Estimated by a model fitted to DFT

HfB2 (10-11) [P6/mmm]/CdSe (110) [F-43m] interface / ML-predicted r2SCAN+rVV10 (remark: this method failed a lab check: work of separation) / work of separation W_sep: 1.4 J/m²
ZrC (100) [Fm-3m]/Ni2Si (100) [Pnma] interface / ML-predicted r2SCAN+rVV10 / work of separation W_sep: 3.2 J/m²
TaRu (110) [P4/mmm]/TiIr3 (111) [Pm-3m] interface / ML-predicted r2SCAN+rVV10 / work of separation W_sep: 5.7 J/m²
NdS2 (010) [P21/c]/TiPtGe (100) [F-43m] interface / ML-predicted r2SCAN+rVV10 / work of separation W_sep: 1.8 J/m²
I-4 Ni3P(110) on I4/mcm RbN3(001) / ML-predicted r2SCAN+rVV10 (remark: this method failed a lab check: work of separation) / work of separation W_sep: 0.5 J/m²
TaN (100) [Fm-3m]/TiRu (100) [Pm-3m] interface / ML-predicted r2SCAN+rVV10 / work of separation W_sep: 4.9 J/m²
YSi2 (11-20) [P6/mmm]/Rh2P (111) [Fm-3m] interface / ML-predicted r2SCAN+rVV10 / work of separation W_sep: 2.8 J/m²
LaOS (201) [Cmce]/InPS4 (100) [I-4] interface / ML-predicted r2SCAN+rVV10 / work of separation W_sep: 0.4 J/m²